Surrogate-model predictions for possibly hypothetical materials (not first-principles results):

Q: What does ML-r²SCAN+rVV10 give for amorphous Si52Al48 oxynitride with 47% N (remark: a learned potential made the glass)?
A: The formation energy is -2.13 eV/atom.